## Ni(001) on YOF(0001) (rhombohedral oxyfluoride structure)
ML-r²SCAN+rVV10 with HSE06 band edges results
electron injection barrier: 2.98 eV

## AgMg(110) on Ti-ended PbTiO3(100) (tetragonal perovskite structure)
ML-r²SCAN+rVV10 with HSE06 band edges results
electron injection barrier: 0.37 eV

## Pd(001)/CaSnO<sub>3</sub>(001) (orthorhombic perovskite type) interface
ML-r²SCAN+rVV10 with HSE06 band edges results
electron injection barrier: 1.25 eV

## Rh(001)/LiAlO<sub>2</sub>(100) (γ-LiAlO2 type) interface
ML-r²SCAN+rVV10 with HSE06 band edges results
electron injection barrier: 2.69 eV

## CoAl(110)/AlF<sub>3</sub>(01−12) (rhombohedral trifluoride type) interface
ML-r²SCAN+rVV10 with HSE06 band edges results
electron injection barrier: 2.27 eV

## Co(0001)/LiTaO<sub>3</sub>(11−20) (lithium niobate type) interface
ML-r²SCAN+rVV10 with HSE06 band edges results
electron injection barrier: 1.47 eV

## CuZn(110)/MgWO<sub>4</sub>(−111) (wolframite type) interface
ML-r²SCAN+rVV10 with HSE06 band edges results
electron injection barrier: 0.72 eV

## Fe(110)/Na<sub>2</sub>O(111) (antifluorite type) interface
ML-r²SCAN+rVV10 with HSE06 band edges results
electron injection barrier: 2.42 eV